Estimates, from a fitted model

Columns: ML-estimated direct gap [electron volts]; ML-estimated highest optical phonon frequency [cm⁻¹]; ML-estimated E_g [electron volts]; ML-estimated hardness [GPa]
Al3 Cl12 Pr1 6.73, 483, 6.38, 1.07
Eu3 Se8 Sn2 Tl2 1.60, 200, 1.45, 1.36
Br1 Fe1 2.30, 254, 2.55, 1.23
F1 Li1 Mn1 O5 S1 3.24, 1268, 2.40, 4.12
Al₁.₀₂In₁.₉₆Ga₁.₀₂As₁.₆P₂.₄ 1.97, 410, 1.85, 5.4
H₁₂Cu₂C₄AsBr₅ 3.26, 2854, 2.85, 1.24
K1 Nb1 Se3 0.70, 284, 0.78, 1.42
Mn₄Si₆.₇Ge₀.₃ 0.90, 491, 0.74, 10.6
Ru3 S9 Te1 1.62, 466, 1.14, 8.6
LaNb4Se8 0.44, 302, 0.27, 4.20
Ge3 P3 Rh1 [Cm] 1.41, 400, 1.20, 10.9
Ag1 Bi1 Br4 I2 Rb2 2.45, 175, 2.14, 0.66
Ag2 Hg1 Se4 Si1 1.50, 437, 1.55, 1.35
Ag2 Eu3 Pb2 Se8 1.03, 177, 1.01, 1.33
Ga2 Ni1 Se4 1.17, 309, 1.17, 2.76
Be0.13Zn0.87O 3.49, 713, 3.64, 5.7